Estimated by a model fitted to DFT

3C-SiC, 1NN complex of Au on the Si sublattice with Cl on the C sublattice; ML-HSE06; binding energy, neutral complex from neutral partners 5.43 eV